A fitted model's guesses for possibly hypothetical materials (not calculations).

ML-r²SCAN+rVV10 shifted to the HSE06 gap run on C13H14Cl2 (space group P-1, no. 2) finished: predicted absorption onset relative to the band gap = 0.081 eV
ML-r²SCAN+rVV10 shifted to the HSE06 gap run on CuTe2Br2 (space group C2/m) finished: predicted absorption onset relative to the band gap = 0.196 eV